Formula; Space group; Case; Theory; Remark; Result
Ba3Bi7Pd2; No. 10; (201) slab; ML-r²SCAN+rVV10; -; work function 3.58 eV
O8Pd3Zn2; No. 12; at T = 300 K; ML-r²SCAN+U; -; phonon thermal conductivity of the isotopically pure crystal 16.3 W/mK
amorphous SiZrON (32 at.% Si, 5.7 at.% Zr, 36.1 at.% O and 26.2 at.% N); -; -; ML-r²SCAN+rVV10; a learned potential made the glass; energy of formation -2.16 eV per atom
Li2MgSnTe4; No. 82; Li-on-Mg antisite (LiMg); ML-HSE06; further charges may be stable; acceptor ionization energy (0/−1) 0.29 eV
GaAs0.8125P0.1875/zinc selenide interface grown on GaAs(001); -; -; ML-HSE06 with spin–orbit coupling; this method failed a lab check; hole barrier from the first layer into the second layer 0.85 eV
Al3V8Y; No. 123; -; ML-r2SCAN; -; formation energy -0.15 eV per atom
AlSnTe3; P-31m; -; ML-r²SCAN and r²SCAN+rVV10; -; static εr 14.3
CuTa2Ti8; No. 12; -; ML-r2SCAN; -; unscreened plasma frequency 2.11 eV